Neural-network predictions for materials that may not exist (not calculations).

When the Ni(Mo) alloy at 500 K is calculated with ML-r²SCAN, the grain boundary segregation free energy is -0.28 eV. We ran ML-r2SCAN+rVV10 on C₈H₈Se₄ (P6̄, no. 174) and found that its hole effective mass is 1.94 mₑ. When RuTi₂O₆ (Pbcn, no. 60) is calculated with ML-r2SCAN+U, the G is 96 GPa. We ran ML-r²SCAN on La7Ni5In6Ge3 (P-6) and found that its Drude plasma energy ħΩ_p is 1.84 eV. When a-Ti₀.₆Si₀.₄O₂ on top of WSe₂ monolayer is calculated with ML-r2SCAN with hybrid band edges (remark: a learned potential made the glass; this method failed a lab check), the ΔE_c (Ti₀.₆Si₀.₄O₂ relative to WSe₂) is 0.18 eV. When h-BN monolayer on an As(0001) electrode is calculated with ML-r2SCAN+rVV10, the unrelaxed work of adhesion is 0.24 J m-2. We ran ML-r²SCAN on ordered Sn₀.₂Ge₀.₈ (R3̄m, no. 166) and found that its G is 43.2 GPa. We ran ML-r2SCAN+rVV10 on Li(110) on SrVO3(110) (cubic perovskite structure) (remark: this method failed a lab check) and found that its interfacial cleavage energy is 1.90 J m-2. When a Li₁₀Au₃Zn₄CY₂Bi₁₀(1 1 1) slab (C222, no. 21) is calculated with ML-r²SCAN, the surface energy per unit area is 0.50 J m-2. When the interface of Al₀.₀₆₂₅Ga₀.₉₃₇₅As₀.₈₇₅P₀.₁₂₅ with In₀.₁₂₅Ga₀.₈₇₅As₀.₈₁₂₅P₀.₁₈₇₅ on a (001) GaAs substrate is calculated with ML-HSE06 + spin-orbit coupling (remark: this method failed a lab check), the CBM of In₀.₁₂₅Ga₀.₈₇₅As₀.₈₁₂₅P₀.₁₈₇₅ relative to Al₀.₀₆₂₅Ga₀.₉₃₇₅As₀.₈₇₅P₀.₁₂₅ is -0.14 eV. We ran ML-r2SCAN+rVV10 on amorphous 88TiO₂–12CaO (mol%) (remark: a learned potential made the glass) and found that its Young's modulus of elasticity is 116 GPa. We ran ML-r2SCAN+rVV10 on an Y₈As₃TeSe₄(0001) slab (R3̄m, no. 166) and found that its surface energy per unit area is 1.22 J m-2. We ran ML-r²SCAN on Sc4Pd2AuB (R-3m) and found that its G is 41.5 GPa. When the interface between CuAu(101) and CaTiO₃(100) is calculated with ML-r2SCAN+rVV10 with HSE06 band edges, the Schottky barrier height for electrons is 0.39 eV. We ran ML-r²SCAN on a HfN(2 1 0) slab (Fm3̄m, no. 225) and found that its vacuum work function is 2.74 eV. We ran ML-HSE on an Y₂Ge₂O₇(1 1 0) slab (C2/m, no. 12) (from the bulk band edges) and found that its valence band maximum below the vacuum level is 8.07 eV.